crystal & symmetry & case & theory & remark & result \\
\hline
amorphous SiO2/HfO2 with an oxide layer of 75% Y and 25% Tm & - & - & ML-r2SCAN meta-GGA & a learned potential made the glass; this method failed a lab check; the HfO2 is largely crystalline & threshold-voltage change (ΔVTH) -0.35 V \\
C20H14CuN10O14S4 & P-1 & - & ML-r2SCAN+rVV10 & - & hole effective mass mp* 14 m0 \\
Sc2ZnS4 thiospinel & - & - & ML-r2SCAN and r2SCAN+rVV10 & - & static k value 15 \\
Zr5AsSe2S2 & P-3m1, trigonal & - & ML-r2SCAN meta-GGA & - & electron-phonon resistivity at 300 K 90 μΩ cm \\
Hg3Te4As2 & P-1, triclinic & (0 1 1)-oriented surface & ML-r2SCAN+rVV10 & - & surface energy 0.3 J/m2 \\
amorphous SnInGeOx (Sn:In:Ge = 52:28:20) & - & - & ML-r2SCAN meta-GGA & a learned potential made the glass & static dielectric constant ε0 14 \\
PdGa on Cd2SeTe(001) & - & - & ML-r2SCAN with HSE06 band edges & this method failed a lab check & electron barrier height 0.1 eV \\
Ga3Al3KN9 & P-1, triclinic & - & ML-HSE06 with spin-orbit coupling where it matters, averaged at 300 K, over all directions & - & ⟨mh*⟩ (HSE06) 2.3 m0 \\
HfO2 & Pnma, orthorhombic & europium atom occupying a hafnium lattice site & ML-r2SCAN with HSE06 band edges & further charges may be stable & (0/-) acceptor level above the valence band 1.3 eV \\
Rb2Ta3F9 & P-1 & - & ML-r2SCAN meta-GGA & - & r2SCAN electronic dielectric constant 2.7 \\
amorphous SiBN (atomic ratio Si:B:N = 74:9:17, 2.330 g/cc) & - & - & ML-r2SCAN+rVV10 & a learned potential made the glass & formation energy relative to the pure elements 0.0 eV per atom \\
Ag & Fm-3m, cubic & isolated S solute atom & ML-r2SCAN meta-GGA & - & heat of solution ΔH_sol from the pure element 0.4 eV \\
Ca3AgSbO6 & R-3c & - & ML-r2SCAN meta-GGA & - & high-frequency dielectric constant 3.8 \\
Zn5In3 & R3m & neutral Zn vacancy, Zn-rich & ML-r2SCAN meta-GGA & - & defect formation energy -0.2 eV \\
ML platinum ditelluride/hafnium ditelluride & - & - & ML-r2SCAN+rVV10 with HSE06 band edges & this method failed a lab check & electron barrier height 0.8 eV \\
ScAgCa2Se4 & P2/m, monoclinic & - & ML-r2SCAN meta-GGA & - & bulk modulus B 59 GPa \\
niobium monoboride/β-Ga2O3 (010) contact & - & - & ML-r2SCAN with HSE06 band edges & this method failed a lab check & electron barrier height 0.4 eV \\
cubic nickel monoaluminide (110) on monoclinic vanadium tetrasulfide (11-1) & - & - & ML-r2SCAN+rVV10 with HSE06 band edges & this method failed a lab check & electron barrier height 1.0 eV \\
RbSbP2 & R-3m, rhombohedral & - & ML-HSE06 hybrid DFT & - & estimated bandgap energy 0.9 eV \\
ML platinum disulfide/aluminum (111) & - & - & ML-r2SCAN+rVV10 with HSE06 band edges & this method failed a lab check & electron barrier height 1.0 eV \\
TlRb2HF4 & P4/mmm, tetragonal & - & ML-r2SCAN meta-GGA & - & estimated bandgap energy 3.8 eV \\
HfSiSn9O18 & P-421c, tetragonal & (1 0 1)-oriented surface & ML-r2SCAN meta-GGA & - & ionization energy 5.7 eV \\
cubic silicon (111) with a hexagonal Ru7B3 (0001) overlayer & - & - & ML-r2SCAN+rVV10 & this method failed a lab check & W_sep 4.4 J/m2 \\
VTaSbTe6 & P-31c, trigonal & - & ML-r2SCAN meta-GGA & - & electron-phonon resistivity at 300 K 184 μΩ cm \\